Estimates, from a fitted model

Columns: ML-estimated highest zone-center phonon frequency [THz]; ML-estimated microhardness [GPa]; ML-estimated Debye characteristic temperature [K]
Ni₃Cs₂S₄ = 12.3, 1.96, 180
MgSmCsS₃ = 10.3, 2.35, 230
SnY₂S₄ = 9.67, 2.57, 280
Rh₃Si₈O₈ = 25.2, 13.2, 530
AlHf₃Si = 13.3, 10.5, 320
KBaClO = 9.44, 1.32, 240
Ta₀.₄Ti₀.₆S₂ = 11.8, 2.26, 280
Ir₁.₈Rh₁.₂Si₂ = 13.1, 10.3, 350
Sc₂CdO₄ = 19.1, 8.2, 490
CrSF (Pmmn) = 14.0, 5.1, 370
CuSrO₃ = 17.7, 5.2, 430
BaPbGe₃O₉ = 26.5, 5.4, 350
CaBa₂CSO₈ = 47.1, 3.08, 340
C₀.₀₈B₀.₉₂ (Cmce) = 43.8, 32.4, 1300
NiAlY₂Te₆ = 9.18, 2.47, 200
IrNaO₄ = 23.0, 3.16, 270